In place of calculations or measurements, all entries below give a machine-learned model's estimate of what the named method would yield. Some random noise has been added.

For the relaxed work of separation for an overlayer of Ir(111) on Ni2B(101) (CuAl2 structure) with 1.3e15 Si atoms per square centimetre at the buried interface (remark: this method has passed no lab check, and failed one on pairs that react), the ML-estimated r2SCAN+rVV10 value is 4.4 J/m2.
For reference, the ML-estimated r2SCAN relaxed interfacial work of separation for a layer of K(110) on a substrate of rock salt-type TaN(110) with C impurities at 1.2e15 cm⁻² sandwiched between them (remark: not checked against measurements) is 1.4 J/m2.
For reference, the ML-estimated r2SCAN+rVV10 relaxed film-substrate work of separation for an overlayer of Pd(111) on Pt-ended delafossite-type PtCoO2(0001) with 8.3e14 F atoms per square centimetre at the buried interface (remark: this method has passed no lab check, and failed one on pairs that react) is 2.1 J/m2.
The relaxed work of separation obtained with ML-estimated r2SCAN+rVV10 for an interface holding an amount of B equivalent to 1/3 ML between Au(001) and Nb2C(01-12) (anti-CdI2 structure) (remark: this method has passed no lab check, and failed one on pairs that react) is 3.87 J/m².
The interfacial work of separation (both surfaces relaxed, impurity retained by the one that binds it more strongly) that ML-estimated r2SCAN assigns to the Pd(001)/TiN(001) (rock salt structure) boundary decorated with 0.78 ML of Ti (remark: not checked against measurements) is 2.92 J/m2.
